Approximate values: calculated results with some random noise added.

This section concerns BaCu2O2(001) on top of aluminum phosphide (110), whose conduction band offset E_c(BaCu2O2) − E_c(AlP) in approximate r2SCAN+rVV10 with HSE06 band edges is 0.7 eV.
The approximate r2SCAN+rVV10 with HSE06 band edges data give the conduction band offset E_c(BaSrTi2O6) − E_c(TiCoSb) for BST50(100) [perovskite (110)] on top of titanium cobalt antimonide (110) as about -1.45 eV.
Evaluating the conduction band offset E_c(Se) − E_c(Si2N2O) for selenium(10-10) on top of disilicon dinitride oxide (010) with approximate r2SCAN+rVV10 with HSE06 band edges gives about -3.62 eV.
What does approximate r2SCAN+rVV10 with HSE06 band edges give for the conduction band offset E_c(BaTe3) − E_c(FeP2) of barium tritelluride (001) on top of iron diphosphide (101)? -0.68 eV.
Q: What is the approximate r2SCAN+rVV10 with HSE06 band edges conduction band offset E_c(SnO) − E_c(Zr2N2S) for tin monoxide (001) on top of Zr2N2S(0001)? A: about -0.19 eV.
As for Pnma CaMnO3(010) on R-3c NaNO3(10-11), the conduction band offset E_c(CaMnO3) − E_c(NaNO3) with approximate r2SCAN+rVV10 with HSE06 band edges comes out at -3.49 eV.
Property: conduction band offset E_c(KHgF3) − E_c(La2SiO5); system: KHgF3(110) on top of lanthanum oxyorthosilicate (010); approximate r2SCAN+rVV10 with HSE06 band edges value: about -4.0 eV.
If you need the conduction band offset E_c(SiC2N4) − E_c(Ca3SiO) for SiC2N4(110) on top of Ca3SiO(100), approximate r2SCAN+rVV10 with HSE06 band edges gives 1.96 eV.
Here the conduction band offset E_c(Th2N2Te) − E_c(AlAs) for I4/mmm Th2N2Te(101) on F-43m AlAs(110) is given by approximate r2SCAN+rVV10 with HSE06 band edges as 1.93 eV.
The predicted conduction band offset E_c(CuNbO3) − E_c(NaMgAs) for CuNbO3(021) on top of NaMgAs(101), using approximate r2SCAN+rVV10 with HSE06 band edges, is -1.58 eV.
According to approximate r2SCAN+rVV10 with HSE06 band edges, the conduction band offset E_c(SrMg2N2) − E_c(Ba2OTe) for SrMg2N2(10-11) on top of Ba2OTe(001) equals 1.79 eV.
According to approximate r2SCAN+rVV10 with HSE06 band edges, the conduction band offset E_c(AlAs) − E_c(Ge) for aluminum arsenide (110) on top of germanium(110) equals about 0.32 eV.
As for aluminum carbide (0001) on top of gallium selenide (0001) (P63/mmc), the conduction band offset E_c(Al4C3) − E_c(GaSe) with approximate r2SCAN+rVV10 with HSE06 band edges comes out at about 1.66 eV.
Evaluating the conduction band offset E_c(Cu2GeSe3) − E_c(SrCN2) for copper germanium selenide (010) on top of strontium cyanamide (01-12) with approximate r2SCAN+rVV10 with HSE06 band edges gives about -1.14 eV.
In this work, the conduction band offset E_c(InTaO4) − E_c(Sb2Te2Se) for indium tantalate (010) on top of Sb2Te2Se(0001) at the approximate r2SCAN+rVV10 with HSE06 band edges level is about 1.95 eV.
The approximate r2SCAN+rVV10 with HSE06 band edges result for the conduction band offset E_c(SrBi2Ta2O9) − E_c(GaP) of strontium bismuth tantalate (100) on top of gallium phosphide (100) is about -0.93 eV.
If approximate r2SCAN+rVV10 with HSE06 band edges is used for R-3m AgInO2(01-12) on P42/mnm GeO2(100), the resulting conduction band offset E_c(AgInO2) − E_c(GeO2) is about -0.72 eV.
With approximate r2SCAN+rVV10 with HSE06 band edges, the conduction band offset E_c(RbO) − E_c(NaHoS2) for RbO(011) on top of NaHoS2(0001) (remark: 4f levels left out) is about 1.19 eV.
